Machine-learning estimates, not calculations

{"compound": "corundum (aluminum oxide)", "system": "B_Al-N_i complex", "method": "estimated HSE06", "Eb (> 0 is attractive) for (B_Al–N_i)²⁺ from B_Al⁰ + N_i²⁺ [eV]": 1.8}
{"compound": "m-zirconium dioxide", "system": "C_i-Cr_i complex", "method": "ML-HSE06", "Eb (> 0 is attractive) for (C_i–Cr_i)⁵⁺ from C_i⁴⁺ + Cr_i⁺ [eV]": -0.38}
{"compound": "2H-tungsten disulfide", "system": "K_W-Mg_W complex", "method": "ML-predicted HSE06", "Eb (> 0 is attractive) for (K_W–Mg_W)³⁻ from K_W⁻ + Mg_W²⁻ [eV]": 0.95}
{"compound": "c-indium(III) oxide", "system": "Cl_O-Va_In complex", "method": "ML-HSE06", "Eb (> 0 is attractive) for (Cl_O–Va_In)²⁺ from Cl_O⁺ + Va_In⁺ [eV]": 1.08}
{"compound": "wurtzite AlN", "space_group": "P63mc", "system": "Ag on Al's site next to In on Al's site", "method": "estimated HSE06", "Eb (> 0 is attractive) for (Ag_Al–In_Al)⁻ from Ag_Al⁻ + In_Al⁰ [eV]": 0.01}
{"compound": "m-hafnia", "system": "P_O-Li_i complex", "method": "ML-predicted HSE06", "Eb (> 0 is attractive) for neutral defects [eV]": 3.61}
{"compound": "beta-silicon nitride", "system": "C_Si-C_Si complex", "method": "ML-estimated HSE06", "remark": "shallow levels aren't counted", "(-/2-) defect level above the top of the valence band [eV]": 3.8}
{"compound": "quartz (silica)", "space_group": "P3221", "system": "N_O-Va_Si complex", "method": "estimated HSE06", "remark": "shallow levels aren't counted", "(3-/5-) defect level below the bottom of the conduction band [eV]": 0.63}
{"compound": "diamond (carbon)", "system": "As_C-Sb_C complex", "method": "surrogate HSE06", "remark": "shallow levels aren't counted", "(2+/+) defect level above the top of the valence band [eV]": 3.24}
{"compound": "wurtzite zinc oxide", "space_group": "P63mc", "system": "C_O-Te_O complex", "method": "estimated HSE06", "Eb (> 0 is attractive) for neutral defects [eV]": 0.75}
{"compound": "diamond cubic Si", "space_group": "Fd-3m", "system": "B on Si's site next to F on Si's site", "method": "ML-predicted HSE06", "Eb (> 0 is attractive) for Fermi energy at the conduction band edge [eV]": 0.32}
{"compound": "tetragonal titanium dioxide", "space_group": "I41/amd", "system": "migration of the As interstitial, anatase, q=-1", "method": "ML-predicted r2SCAN", "migration barrier [eV]": 1.16}
{"compound": "h-boron nitride", "system": "C_B-P_B complex", "method": "ML-estimated HSE06", "remark": "shallow levels aren't counted", "(+/0) defect level above the top of the valence band [eV]": 3.8}
{"compound": "TiN", "space_group": "Fm-3m, #225", "system": "diffusion of N-site Ag via N vacancies, rock-salt", "method": "ML-estimated r2SCAN", "migration barrier [eV]": 3.45}
{"compound": "monoclinic HZO", "space_group": "Pc", "system": "As_Zr-Fe_Hf complex, alloy in an ordered configuration", "method": "ML-estimated HSE06", "Eb (> 0 is attractive) for neutral defects [eV]": 3.02}
{"compound": "cubic scandia", "system": "Ag_Sc-Cd_Sc complex", "method": "ML-estimated HSE06", "Eb (> 0 is attractive) for (Ag_Sc–Cd_Sc)⁰ from Ag_Sc⁰ + Cd_Sc⁰ [eV]": 0.58}
{"compound": "LiTaO3", "space_group": "R3c", "system": "Mn migration by the interstitial mechanism, rhombohedral, charge +2", "method": "estimated r2SCAN", "migration barrier [eV]": 1.46}
{"compound": "hafnon (hafnium silicate)", "system": "K_Hf-Zr_Si complex", "method": "ML-predicted HSE06", "remark": "shallow levels aren't counted", "(-/3-) defect level above the top of the valence band [eV]": 2}
{"compound": "rutile SnO2", "space_group": "P42/mnm", "system": "Si on O's site next to Ti on Sn's site", "method": "ML-estimated HSE06", "Eb (> 0 is attractive) for (Si_O–Ti_Sn)⁴⁺ from Si_O⁴⁺ + Ti_Sn⁰ [eV]": 1.17}
{"compound": "hexagonal lanthana", "space_group": "P-3m1", "system": "Ba_La-Ge_La complex", "method": "estimated HSE06", "Eb (> 0 is attractive) for neutral defects [eV]": 3.85}
{"compound": "zinc-blende ZnSe", "space_group": "F-43m", "system": "Va_Se-Fe_i complex", "method": "ML-predicted HSE06", "remark": "shallow levels aren't counted", "(0/-) defect level above the top of the valence band [eV]": 2.12}
{"compound": "Si2N2O", "space_group": "Cmc21", "system": "As on N's site next to N on O's site", "method": "surrogate HSE06", "remark": "shallow levels aren't counted", "(0/-) defect level above the top of the valence band [eV]": 2.55}
{"compound": "zinc-blende indium phosphide", "space_group": "F-43m", "system": "C_P-Te_P complex", "method": "surrogate HSE06", "Eb (> 0 is attractive) for (C_P–Te_P)⁰ from C_P⁻ + Te_P⁺ [eV]": 0.39}
{"compound": "zinc-blende SiGe", "space_group": "F-43m", "system": "Sn_Si-Va_Si complex, alloy in an ordered configuration", "method": "ML-estimated HSE06", "Eb (> 0 is attractive) for (Sn_Si–Va_Si)³⁻ from Sn_Si⁰ + Va_Si³⁻ [eV]": 0.25}